Estimates for ideal, clean interfaces

## trinickel diselenide (01-12) covered by nickel subsulfide (10-11)
ML-estimated r²SCAN+rVV10 results
work of separation per unit area: 0.9 J m-2

## Nb3Al2C(110) covered by trinickel silicide (110)
ML-estimated r²SCAN+rVV10 results
work of separation per unit area: 4.76 J m-2

## AgYTe2(001) covered by GeAsSe(001)
ML-estimated r²SCAN+rVV10 results
work of separation per unit area: 0.31 J m-2

## rubidium oxide (110) covered by indium phosphide (110)
ML-estimated r²SCAN+rVV10 results
work of separation per unit area: 0.96 J m-2

## titanium nitride (100) covered by iron palladium (001)
ML-estimated r²SCAN+rVV10 results
work of separation per unit area: 3.6 J m-2

## praseodymium oxybromide (001) covered by cesium lead chloride (100)
ML-estimated r²SCAN+rVV10 results
work of separation per unit area: 0.31 J m-2

## Fm-3m Co2FeAl(110) on Pm-3m PrMg(100)
ML-estimated r²SCAN+rVV10 results
work of separation per unit area: 2.93 J m-2

## CaCd2P2(10-11) covered by iron rhodium (110)
ML-estimated r²SCAN+rVV10 results
remark: this method failed a lab check: work of separation
work of separation per unit area: 1.88 J m-2

## Pnnm CuSe2(010) on Pca21 HfO2(210)
ML-estimated r²SCAN+rVV10 results
remark: this method failed a lab check: work of separation
work of separation per unit area: 0.69 J m-2

## P-3m1 MgBr2(0001) on R-3 SbI3(0001)
ML-estimated r²SCAN+rVV10 results
work of separation per unit area: 0.17 J m-2

## P-3m1 Tm2O2S(0001) on R-3m Ba3P2O8(0001)
ML-estimated r²SCAN+rVV10 results
work of separation per unit area: 0.48 J m-2

## MgO2H2(0001) covered by erbium(10-11)
ML-estimated r²SCAN+rVV10 results
remark: this method failed a lab check: work of separation
work of separation per unit area: 0.83 J m-2

## potassium tantalate (110) covered by SrGd2O4(001)
ML-estimated r²SCAN+rVV10 results
work of separation per unit area: 1.49 J m-2

## lanthanum scandate (001)/yttrium(0001) interface
ML-estimated r²SCAN+rVV10 results
remark: this method failed a lab check: a work of adhesion's change between two substrates
interface separation energy: 1.97 J m-2

## P-4m2 InGaP2(100) [zincblende (110)] on F-43m CuI(100)
ML-estimated r²SCAN+rVV10 results
work of separation per unit area: 0.49 J m-2

## yttrium nitride (100) covered by trigonal germanium dioxide (10-10)
ML-estimated r²SCAN+rVV10 results
work of separation per unit area: 2 J m-2